Approximate values from a learned model for materials that may not exist.

amorphous (SiO2)0.601(Ta2O5)0.21(Al2O3)0.189 by ML-r2SCAN+rVV10 (remark: a learned potential made the glass) → E<sub>form</sub> -3.00 eV/atom
a-SiO<sub>2</sub>/(Mo,Lu)O<sub>x</sub>/a-HfO<sub>2</sub> (Mo:Lu = 75:25 in the interlayer) by ML-DFT-r2SCAN (remark: a learned potential made the glass; this method failed a lab check; the HfO2 is largely crystalline) → ΔV<sub>T</sub> -0.166 V
amorphous Nb<sub>0.47</sub>Zr<sub>0.4</sub>B<sub>0.13</sub>O<sub>2.17</sub> by ML-r2SCAN+rVV10 (remark: a learned potential made the glass) → modulus of elasticity 92 GPa
rhombohedral Mg<sub>4</sub>PtCu<sub>3</sub> in R-3m by ML-DFT-r2SCAN → ΔH<sub>f</sub> -0.30 eV/atom
Ta4CoN2 in Cmcm by ML-DFT-r2SCAN → ΔH<sub>f</sub> -0.83 eV/atom
crystalline Ti<sub>3</sub>LaN<sub>4</sub> gate on amorphous Al<sub>2</sub>O<sub>3</sub>, with 7 O/nm² at the interface by ML-DFT-r2SCAN (remark: a learned potential made the glass) → unrelaxed work of separation 3.74 J/m^2
Ca2NiCu3Sn4 in P21 by ML-DFT-r2SCAN → free-carrier plasma frequency 4.89 eV
orthorhombic ScBO<sub>3</sub> in Pmmn by ML-DFT (LDA) → shear modulus μ 75 GPa